Neural-network predictions for known or invented materials (not simulated directly)

We ran ML-r2SCAN on Y$_2$InBi$_3$ (space group P$\bar{3}$m1) and found that its energy of formation is -0.66 eV per atom.
When monolayer BiOI on W(100) is calculated with ML-r²SCAN+rVV10 with HSE06 band edges (remark: this method failed a lab check), the electron barrier is -0.70 eV.
We ran ML-r²SCAN+rVV10 on a-Hf–Zr–Sr–Si–O–N (18.9 at.% Hf, 9.3 at.% Zr, 5 at.% Sr, 2.5 at.% Si, 60.5 at.% O and 3.9 at.% N) (remark: a learned potential made the glass) and found that its Young's modulus is 121 GPa.
When Zr$_2$Ta$_{10}$NbRu$_2$ (space group P$\bar{6}$m2) is calculated with ML-r2SCAN, the bulk modulus is 194 GPa.
When zinc vacancy diffusion in BiZn$_2$O$_2$(PO$_4$) (space group Pnma) (ion charge: 2, path: the easiest) is calculated with ML-HSE06 on a learned potential's paths, the migration barrier is 1.13 eV.
We ran ML-HSE06 on a learned potential's paths on zinc vacancy diffusion in TiTl$_2$Zn$_3$Te$_5$Se$_4$ (space group I222) (ion charge: 1, path: the easiest) and found that its migration barrier is 0.85 eV.
We ran ML-r²SCAN+rVV10 on the (10-14) surface of In (space group R-3m) and found that its work function is 3.99 eV.
When K$_3$Tb(PO$_4$)$_2$ (space group P$\bar{3}$m1) (absolute temperature 300 K) is calculated with ML-r2SCAN, the isotopically pure lattice thermal conductivity is 1.13 W/(m K).
When ruthenium dissolved at low concentration in elemental antimony (Sb) (space group R$\bar{3}$m) is calculated with ML-r²SCAN+rVV10, the heat of solution from its element is 1.32 eV.
When a-Ca–Y–Zr–O (22.3 at.% Ca, 12.9 at.% Y, 7.7 at.% Zr and 57.1 at.% O) is calculated with ML-r²SCAN+rVV10 (remark: a learned potential made the glass), the Young's modulus is 91 GPa.
When IrO$_2$(110)/WSi$_2$N$_4$ monolayer is calculated with ML-r²SCAN+rVV10, the unrelaxed work of separation is 0.55 J/m².
We ran ML-r2SCAN on the (001) surface of YRh2Si2 (space group P4/nmm) and found that its work function is 3.07 eV.